| compound | space group | case | functional | remark | result |
|---|---|---|---|---|---|
| RbInHf7O16(101) surface | P1, triclinic | - | ML-r2SCAN meta-GGA | - | γ_surf 1.1 J/m² |
| ScNbNi2Sn2 | Cc, monoclinic | - | ML-r2SCAN meta-GGA | without LO-TO splitting | highest-frequency Γ mode without LO–TO splitting 272 cm-1 |
| Tl2Hf2O5 | P-1, triclinic | Tl–Hf exchange defect, charge: 0 | ML-r2SCAN meta-GGA | - | ΔE for site exchange of a nearby atom pair 2.4 eV |
| ScYO3 | P21/m, monoclinic | - | ML-r2SCAN meta-GGA | without LO-TO splitting | highest-frequency Γ mode without LO–TO splitting 681 cm-1 |
| Ni2Hg2Ge2Pt3O14 | P3m1, trigonal | - | ML-r²SCAN+U | - | hole eff. mass 5 mₑ |
| CoAlCr4S8 | F-43m, cubic | - | ML-r²SCAN+rVV10 | - | electron effective mass 1.6 mₑ |
| YOs4Ge2 | P42/mnm | - | ML-r2SCAN meta-GGA | - | bare plasma frequency ω_pl 3.1 eV |
| Ba2CaAl2As4 | C2/m, monoclinic | - | ML-r²SCAN+rVV10 | - | electron effective mass 0.3 mₑ |
| junction between β-AlIn0.25Ga0.75O3 and β-Ga2O3 grown on β-Al0.75Ga1.25O3(−201) | - | - | an ML model of a dielectric-dependent hybrid+SOC | this method failed a lab check | E_c(second layer) - E_c(first layer) -0.6 eV |
| amorphous Bi49Ba35Hf16 oxide | - | - | ML-r²SCAN+rVV10 | a learned potential made the glass | Young's modulus E 41 GPa |
| BeGa2O4 | I-42d, tetragonal | Be monovacancy | ML-HSE06 hybrid DFT | further charges may be stable | E(+/0) - E_VBM 1.2 eV |
| amorphous Ti56Si44 oxide | - | - | ML-r²SCAN+rVV10 | a learned potential made the glass | density (d) 3.0 g/cm^3 |
| CaAu2P2 | I4/mmm | (301) surface | an ML model of the study of adsorption in HSE06+D4 (starting from r²SCAN's structures) | - | H2O adsorption energy (HSE06+D4) -0.7 eV |
| digallium pentatelluride (121)/germanium(110) heterointerface, lattice match 2 | - | - | ML-r²SCAN+rVV10 with HSE06 band edges | - | E_v(film) - E_v(substrate) -0.9 eV |
| LaSn | Fm-3m, cubic | - | ML-PBEsol+SOC | - | electron-phonon resistivity at 300 K 58 uOhm cm |
| Rb2TlAlO4(213) surface | I-4, tetragonal | - | ML-r2SCAN meta-GGA | - | ionisation energy 4.0 eV |
| hafnium oxide–Fe3Zr interface | - | - | ML-r2SCAN meta-GGA | a learned potential made the glass | unrelaxed work of separation 3.2 J/m² |
| Sr9V3CdTe3O20 | C2 | - | ML-r²SCAN+U | without LO-TO splitting | highest-frequency Γ mode without LO–TO splitting 812 cm-1 |
| amorphous Al65Zr30Bi5 oxide | - | - | ML-r²SCAN+rVV10 | a learned potential made the glass | density (d) 4.4 g/cm^3 |
| Sc7GaO12(20-1) surface | C2/c, monoclinic | from the bulk band edges | ML-r2SCAN meta-GGA | - | ionisation energy 7.0 eV |
| ScBiPd9 | Pmmn, orthorhombic | - | ML-DFT (PBEsol) | - | electron-phonon resistivity at 300 K 19 uOhm cm |
| PtSn(10-11) on top of Nb2Se(100) | - | - | ML-r²SCAN+rVV10 | this method failed a lab check | work of separation W_sep 2.0 J/m² |
| amorphous Ni29B44Ta15Fe12 | - | - | ML-r2SCAN meta-GGA | a learned potential made the glass; the modulus is about 15% above a fully relaxed glass's | Young's modulus E 214 GPa |
| Ba9Sr9La2RuO24 | Cm | - | ML-r2SCAN meta-GGA | - | electron effective mass 14 mₑ |